ML-r²SCAN and r²SCAN+rVV10 predicts that orthorhombic AgAs2GaRb2 (space group Ibam) has a high-frequency dielectric constant ε∞ of 8.7.

ML-r2SCAN meta-GGA gives monoclinic Cs2Cu2S4Sn (space group P21/m) a clamped-ion permittivity ε∞ computed with the r2SCAN functional of 5.11.

ML-r²SCAN and r²SCAN+rVV10 predicts that orthorhombic C6H13ClN2 (space group Cmc21) has a high-frequency dielectric constant ε∞ of 2.54.

ML-HSE06 hybrid DFT gives hexagonal B2K3O12Ta3 (space group P-62m) a high-frequency dielectric constant ε∞ of 3.68.

ML-r²SCAN+U predicts that orthorhombic FeO14OsTi4Zr2 (space group Cmcm) has a high-frequency dielectric constant ε∞ of 6.89.

ML-HSE06 hybrid DFT gives tetragonal AgF (space group I41/amd) a high-frequency dielectric constant ε∞ of 3.49.

ML-HSE06 hybrid DFT gives triclinic CaF6Mn (space group P1) a high-frequency dielectric constant ε∞ of 2.23.

ML-r²SCAN and r²SCAN+rVV10 predicts that orthorhombic CrLaTe3 (space group Pnma) has a high-frequency dielectric constant ε∞ of 15.6.

ML-r2SCAN meta-GGA predicts that monoclinic BaN2O2Ti2 (space group C2/c) has a high-frequency dielectric constant ε∞ of 6.03.

ML-HSE06, on the structure from r²SCAN+U gives triclinic Co2DyGeO9Te (space group P-1) a high-frequency dielectric constant ε∞ of 3.95.

ML-HSE06, on the structure from r²SCAN gives monoclinic BaBi2O6Sr (space group P21) an ε∞ (HSE06) of 6.12.

ML-r2SCAN meta-GGA gives NiZn2BeO4 (space group I-42m) a clamped-ion permittivity ε∞ computed with the r2SCAN functional of 4.44.